Estimates from a network trained on simulations for known or invented materials (not first-principles results).

ML-r2SCAN run on Ca1 Mo8 Nb6 Ti5 Zn17 (space group P-6) finished: bulk modulus K = 143 GPa
ML-r2SCAN run on intermetallic Mo6TcBi2 (space group P-62m) finished: bulk modulus K = 158 GPa